Surrogate-model predictions

{"formula": "monoclinic HfO2", "sg": "P21/c", "case": "Na–Zr defect pair (Na_Hf–Zr_Hf)", "xc": "ML-estimated hybrid DFT (HSE06)", "pairing energy for Fermi level at the host's own trapped hole's level (energy cost of separating the pair) [eV]": -0.1}
{"formula": "Ge", "case": "Cl–Ga defect pair (Cl_Ge–Ga_Ge)", "xc": "surrogate hybrid DFT (HSE06)", "pairing energy for Cl_Ge^+1 + Ga_Ge^-1 → (Cl_Ge–Ga_Ge)^0 (energy cost of separating the pair) [eV]": 1.03}
{"formula": "GaN", "case": "Ta–vacancy defect pair (Ta_Ga–Vac_N)", "xc": "ML-predicted hybrid DFT (HSE06)", "pairing energy for Ta_Ga^+1 + Vac_N^+1 → (Ta_Ga–Vac_N)^+2 (energy cost of separating the pair) [eV]": 0.16}
{"formula": "Si", "case": "Ag–Te defect pair (Ag_Si–Te_Si)", "xc": "ML-predicted hybrid DFT (HSE06)", "pairing energy for Fermi energy at the valence band edge (energy cost of separating the pair) [eV]": 0.82}
{"formula": "α-quartz SiO2", "sg": "P3221", "case": "Sb–Zr defect pair (Sb_Si–Zr_Si)", "xc": "ML-predicted hybrid DFT (HSE06)", "pairing energy for neutral pair from neutral constituents (energy cost of separating the pair) [eV]": 0.18}
{"formula": "4H-SiC", "sg": "P63mc", "case": "Cl on C's site next to F on Si's site", "xc": "ML-estimated hybrid DFT (HSE06)", "pairing energy for Cl_C^+2 + F_Si^+1 → (Cl_C–F_Si)^+3 (energy cost of separating the pair) [eV]": 2.57}